| Crystal | Symmetry | Functional | Piezoelectric voltage constant g33 maximized over crystal orientation [mV m/N] |
|---|---|---|---|
| LiCuSiO3F | Pmc21, #26 | ML-r²SCAN and HSE06 | 69 |
| ZnMnSc4Se8 | F-43m | ML-r²SCAN and HSE06 | 9 |
| Na(H3VO4)(HSeO4) | P21 | ML-r²SCAN+rVV10 and r²SCAN | 145 |
| ordered AgGaTe1.5S0.5 | C2, #5 | ML-r²SCAN+rVV10 and r²SCAN | 39 |
| AuY3GeS7 | P63, #173 | ML-r²SCAN | 187 |
| AgZn2BO3I2 | R32, #155 | ML-r²SCAN | 34 |
| Ga4CdP4S | R3m, #160 | ML-r²SCAN+rVV10 and r²SCAN | 8 |
| PrRbGeSe4 | R3, #146 | ML-r²SCAN+rVV10 and r²SCAN | 73 |